Estimated by a model fitted to DFT

ML-estimated r2SCAN+rVV10 run on monoclinic TiO(201)/cubic NaCl(100) interface (remark: this method failed a lab check: work of separation) finished: work of separation = 0.7 J/m²
ML-estimated r2SCAN+rVV10 run on orthorhombic ZnSiN2(010)/orthorhombic FeP2(010) interface finished: work of separation = 2.4 J/m²
ML-estimated r2SCAN+rVV10 run on P63/mmc Mg(0001) on P42/mnm MgF2(101) (remark: this method failed a lab check: work of separation) finished: work of separation = 0.5 J/m²
ML-estimated r2SCAN+rVV10 run on R-3c Ni3C(10-14) on Pm-3m LaSn3(100) finished: work of separation = 3.5 J/m²
ML-estimated r2SCAN+rVV10 run on orthorhombic Sb2Se3(101)/tetragonal BaTiO3(110) interface finished: work of separation = 0.5 J/m²
ML-estimated r2SCAN+rVV10 run on rhombohedral Ti8C5(0001)/cubic BP(111)A interface (remark: this method failed a lab check: work of separation) finished: work of separation = 4.9 J/m²
ML-estimated r2SCAN+rVV10 run on Rh(001)/WSi2(001) interface (remark: this method has passed no lab check, and failed one on pairs that react) finished: work of separation = 5.6 J/m²
ML-estimated r2SCAN+rVV10 run on tetragonal Co2B(101)/monoclinic ZnV2O6(001) interface (remark: this method failed a lab check: work of separation) finished: work of separation = 1.5 J/m²
ML-estimated r2SCAN+rVV10 run on orthorhombic PtSi(100)/cubic ZnSe(110) interface (remark: this method failed a lab check: work of separation) finished: work of separation = 0.8 J/m²
ML-estimated r2SCAN+rVV10 run on hexagonal ScB2(0001)/6H SiC(0001)A interface (remark: this method failed a lab check: work of separation) finished: work of separation = 4.1 J/m²
ML-estimated r2SCAN+rVV10 run on Pm-3m SrTl(111) on Fm-3m Rb2Se(111) (remark: this method failed a lab check: work of separation) finished: work of separation = 0.7 J/m²
ML-estimated r2SCAN+rVV10 run on rhombohedral CdCN2(01-12)/tetragonal Sr2ZnN2(001) interface finished: work of separation = 0.7 J/m²